ML estimates for possibly hypothetical materials (not first-principles results)

| Crystal | Space group | System | Theory | Result |
|---|---|---|---|---|
| Pd₂AgTe | Fm-3m | - | ML-DFT (r2SCAN) | v_t 1.38 km s⁻¹ |
| Ag5Zn6 | Immm | - | ML-DFT (r2SCAN) | T_vis of a 10 nm film 28.1 % |
| LaGa₃Fe₄O₁₂ | Im-3 | - | ML-r²SCAN+U+rVV10 | lowest energy among non-FM spin configurations, referenced to FM -159 meV per magnetic atom |
| Na3InS3 | P21/c | - | ML-r²SCAN+rVV10 shifted to the HSE06 gap | long-wavelength refractive index 2.01 |
| HfTaCuPt | F-43m | - | ML-DFT (r2SCAN) | solar energy absorption of an opaque layer 41.3 % |
| LaMn₂AsO₄ | C2 | - | ML-r²SCAN+U and HSE06 | effective e_33 along the optimum direction 0.77 C/m² |
| Y₂CaGa₄Zn₃ | P-4m2 | - | ML-DFT (r2SCAN) | L* value 80.2 |
| SrLaAgTe3 | Cmcm | at 300 K | ML-DFT (r2SCAN) | 90% thermal conductivity accumulation frequency 89 cm^-1 |